formula & space group & system & functional & result \\
\hline
In$_6$WO$_{12}$ & R-3, #148 & neutral vacant indium site, In-rich & ML-r2SCAN meta-GGA & ΔE$_f$ 8.00 eV \\
Nb$_4$Fe$_2$As$_4$RuRh & P-1, #2 & - & ML-HSE06 hybrid DFT & estimated E$_{gap}$ 0.00 eV \\